Values estimated by a neural network for real and hypothetical materials (not calculations):

Ra2ZnAs2 (space group Ibam)
functional: ML-r²SCAN+rVV10 shifted to the HSE06 gap
ideal solar conversion efficiency of a 0.5 micron thick PV cell without phonon-assisted absorption: 27.6 %

Ac3AlGa2O9 (space group P-1)
functional: ML-r²SCAN + SOC
SOC-induced spin-splitting parameter α (conduction band): 0.0000 eV Å

C14H8I2 (space group C2/c)
functional: ML-r²SCAN+rVV10
me*[001]: 1.58 m0

AlCu2InS4 (space group P4mm), 300 K
functional: ML-r²SCAN+rVV10
lattice heat conductivity: 5.1 W m⁻¹ K⁻¹

Er2ScGa6Ru6 (space group P21/c)
functional: ML-r2SCAN meta-GGA
optical absorption per unit volume of a small spherical particle in water between 400 and 700 nm: 15.5 μm²/μm³

Ca2Cr2O6Sr (space group I4/mmm)
functional: ML-r²SCAN+U shifted to the HSE06 gap
birefringence at a wavelength of 589 nm: 0.109

Bi2Mg6O9 (space group P-1), O-site F, under the most favorable growth conditions for the defect
functional: ML-r²SCAN with HSE06 band edges
remark: further charges may be stable
formation energy (charge 0, Fermi level at VBM): 1.66 eV

Ca2InMg3 (space group R-3m)
functional: ML-r2SCAN meta-GGA
mass density: 2.68 g/cm3